# Predictions of a model fitted to DFT for possibly hypothetical materials (not simulated directly)

When Li9Mg7O16 (P-1) is calculated with ML-r²SCAN+U, the formation enthalpy is -2.1 eV atom⁻¹.
When Y7Ir2S2 (I4_1md) is calculated with ML-r²SCAN+rVV10, the formation enthalpy is -1.2 eV atom⁻¹.
We ran ML-DFT-r2SCAN on Hf4C2As (Cmcm) and found that its formation enthalpy is -1.0 eV atom⁻¹.
We ran ML-DFT-r2SCAN on Sr5Br8Cl2 (P4/n) and found that its formation enthalpy is -2.5 eV atom⁻¹.
When Ca3Mg2Ag2Au4 (P-3m1) is calculated with ML-DFT-r2SCAN, the formation enthalpy is -0.6 eV atom⁻¹.
When CsZrReN4 (P6_3) is calculated with ML-r²SCAN+rVV10, the formation enthalpy is -0.8 eV atom⁻¹.
When ScMnC2 (Amm2) is calculated with ML-DFT-r2SCAN, the formation enthalpy is -0.3 eV atom⁻¹.
When InSbO3 (Pccn) is calculated with ML-r²SCAN+rVV10, the formation enthalpy is -1.6 eV atom⁻¹.